Machine-learning estimates for materials that may not exist (not simulated directly)

We ran ML-r²SCAN+rVV10 on the ScAsSe₄ homobilayer (remark: this method failed a lab check) and found that its work of separation is 0.272 J/m2. We ran ML-r²SCAN+rVV10 on the LuBiTe₃ homobilayer (remark: this method failed a lab check) and found that its work of separation is 0.283 J/m2. When bilayer InBr(BrH) is calculated with ML-r²SCAN+rVV10 (remark: this method failed a lab check), the work of separation is 0.183 J/m2. We ran ML-r²SCAN+rVV10 on the Bi₃Br₈ homobilayer (remark: this method failed a lab check) and found that its work of separation is 0.214 J/m2. We ran ML-r²SCAN+rVV10 on the CuC₆N₆H₄O₂ homobilayer (remark: this method failed a lab check) and found that its work of separation is 0.263 J/m2. We ran ML-r²SCAN+rVV10 on bilayer Co2Au2S5 (remark: this method failed a lab check) and found that its work of separation is 0.476 J/m2. When the Cr₃IrTe₈ homobilayer is calculated with ML-r²SCAN+rVV10 (remark: this method failed a lab check), the work of separation is 0.503 J/m2. We ran ML-r²SCAN+rVV10 on the MnTe₂ homobilayer (remark: this method failed a lab check) and found that its work of separation is 0.384 J/m2. We ran ML-r²SCAN+rVV10 on the CuInP₂Se₆ homobilayer (remark: this method failed a lab check) and found that its work of separation is 0.277 J/m2. We ran ML-r²SCAN+rVV10 on the SnTe₂ homobilayer (remark: this method failed a lab check) and found that its work of separation is 0.323 J/m2. When bilayer TaFe2Te2 is calculated with ML-r²SCAN+rVV10 (remark: this method failed a lab check), the work of separation is 0.370 J/m2. We ran ML-r²SCAN+rVV10 on the Ta₂AgGe₄ homobilayer (remark: this method failed a lab check) and found that its work of separation is 0.413 J/m2. We ran ML-r²SCAN+rVV10 on the TiTaS₄ homobilayer (remark: this method failed a lab check) and found that its work of separation is 0.339 J/m2. We ran ML-r²SCAN+rVV10 on bilayer MgAl2Se4 (remark: this method failed a lab check) and found that its work of separation is 0.234 J/m2. When the LuSe₃ homobilayer is calculated with ML-r²SCAN+rVV10 (remark: this method failed a lab check), the work of separation is 0.385 J/m2. When the CaSe₃ homobilayer is calculated with ML-r²SCAN+rVV10 (remark: this method failed a lab check), the work of separation is 0.334 J/m2. We ran ML-r²SCAN+rVV10 on bilayer TaSe2I2 (remark: this method failed a lab check) and found that its work of separation is 0.233 J/m2. When bilayer ScAgAs2S6 is calculated with ML-r²SCAN+rVV10 (remark: this method failed a lab check), the work of separation is 0.262 J/m2. When the Y₂Se₅ homobilayer is calculated with ML-r²SCAN+rVV10 (remark: this method failed a lab check), the work of separation is 0.385 J/m2. When bilayer VSe2Cl2 is calculated with ML-r²SCAN+rVV10 (remark: this method failed a lab check), the work of separation is 0.232 J/m2. We ran ML-r²SCAN+rVV10 on the CrSe₂ homobilayer (remark: this method failed a lab check) and found that its work of separation is 0.441 J/m2. When the Pd₅AlI₂ homobilayer is calculated with ML-r²SCAN+rVV10 (remark: this method failed a lab check), the work of separation is 0.385 J/m2. We ran ML-r²SCAN+rVV10 on the FeCl₂ homobilayer (remark: this method failed a lab check) and found that its work of separation is 0.207 J/m2. We ran ML-r²SCAN+rVV10 on the ZrS₂Br₂ homobilayer (remark: this method failed a lab check) and found that its work of separation is 0.219 J/m2. We ran ML-r²SCAN+rVV10 on the Pt₃Pb₂Ta₂ homobilayer (remark: this method failed a lab check) and found that its work of separation is 0.445 J/m2. When bilayer InI is calculated with ML-r²SCAN+rVV10 (remark: this method failed a lab check), the work of separation is 0.267 J/m2. We ran ML-r²SCAN+rVV10 on the ThTe₂I₂ homobilayer (remark: this method failed a lab check) and found that its work of separation is 0.214 J/m2. When the Tl₂S₅ homobilayer is calculated with ML-r²SCAN+rVV10 (remark: this method failed a lab check), the work of separation is 0.365 J/m2. We ran ML-r²SCAN+rVV10 on the SrBr₂ homobilayer (remark: this method failed a lab check) and found that its work of separation is 0.219 J/m2. When the FeTe homobilayer is calculated with ML-r²SCAN+rVV10 (remark: this method failed a lab check), the work of separation is 0.324 J/m2. When the Ta₃IrSe₈ homobilayer is calculated with ML-r²SCAN+rVV10 (remark: this method failed a lab check), the work of separation is 0.342 J/m2.